{"compound": "TaWSi", "space_group": "No. 62", "method": "ML-r2SCAN", "B0 [GPa]": 254}